Ba2Sc2(B2O5)(BO3)2 (space group C2/c), Ba_Sc
functional: ML-r2SCAN with HSE06 band edges
remark: further charges may be stable
acceptor level (-1/0) above Ev: 1.2 eV

ZrRhSb (space group F-43m), Ge_Sb
functional: ML-HSE06
remark: further charges may be stable
acceptor level (-1/0) above Ev: 0.0 eV